According to ML-r²SCAN+rVV10, In3Sb3Te3CSe2 in No. 166 has a bulk modulus of 40.5 GPa.
According to ML-r²SCAN, La4SiO8 in No. 62 has a bulk modulus of 111 GPa.
According to ML-r²SCAN, Tb3Lu4Te6N3 in No. 14 has a bulk modulus of 59 GPa.
At the ML-r²SCAN+rVV10 level, MgMn4TeS4 in No. 82 shows a bulk modulus of 55 GPa.
At the ML-r²SCAN level, Y4GaN5 in No. 4 shows a bulk modulus of 148 GPa.
At the ML-r²SCAN+U level, AgGaCr2O8 in No. 15 shows a bulk modulus of 47.8 GPa.
According to ML-r²SCAN, ScHf36Si17N18 in P-6m2 has a bulk modulus of 187 GPa.
According to ML-r²SCAN, Sr14Mg4In7Ag2 in No. 108 has a bulk modulus of 25.3 GPa.
At the ML-r²SCAN level, Zn4Se3S in No. 186 shows a bulk modulus of 68 GPa.
According to ML-r²SCAN+rVV10, Ca3Zr3Po2Se6S9 in I41/a has a bulk modulus of 53 GPa.
According to ML-r²SCAN+rVV10, BaSi(BO3)2 in R-3c has a bulk modulus of 132 GPa.
According to ML-r²SCAN, Y7Co4InGe12 in No. 83 has a bulk modulus of 98 GPa.
At the ML-r²SCAN level, Ba3In2P7 in No. 8 shows a bulk modulus of 46.0 GPa.
According to ML-r²SCAN, BiMgRhZn in No. 216 has a bulk modulus of 96 GPa.
At the ML-r²SCAN+U level, LuRu2SiBi in No. 63 shows a bulk modulus of 136 GPa.
According to ML-r²SCAN, LuP5O14 in No. 15 has a bulk modulus of 53 GPa.
According to ML-r²SCAN+rVV10, SrMg4Se5 in No. 198 has a bulk modulus of 45.2 GPa.
According to ML-r²SCAN+U, NiCl2·4H2O in No. 14 has a bulk modulus of 25.4 GPa.
At the ML-r²SCAN level, CsKAgPO4 in Pnma shows a bulk modulus of 38.3 GPa.
According to ML-r²SCAN, La4Y3ScS8 in R-3m has a bulk modulus of 91 GPa.
According to ML-GGA-PBEsol, LaAgCu5TaS8 in Pmm2 has a bulk modulus of 60 GPa.
According to ML-r²SCAN, Sc3Ni2CNO2 in No. 166 has a bulk modulus of 188 GPa.
According to ML-GGA-PBEsol, La6Y6GaCo6 in P21/c has a bulk modulus of 53 GPa.
At the ML-r²SCAN level, Hg2Te2O7 in C2/m shows a bulk modulus of 68 GPa.
At the ML-r²SCAN level, La16Zn4InGa in No. 8 shows a bulk modulus of 33.4 GPa.
At the ML-r²SCAN+U level, MgGdZn6W12O32 in No. 1 shows a bulk modulus of 149 GPa.
At the ML-r²SCAN level, Pd4Sc3Ge in No. 146 shows a bulk modulus of 126 GPa.
According to ML-r²SCAN, Ag2GeTe3 in No. 62 has a bulk modulus of 32.4 GPa.
According to ML-r²SCAN+rVV10, Cs2Ag2Ni(SCN)6·2H2O in No. 14 has a bulk modulus of 18.0 GPa.
At the ML-r²SCAN level, ZrCoGe in No. 62 shows a bulk modulus of 150 GPa.
According to ML-r²SCAN, Sc2Rh4GaCu in No. 4 has a bulk modulus of 173 GPa.
At the ML-r²SCAN+U level, Ra2InSbO6 in No. 12 shows a bulk modulus of 138 GPa.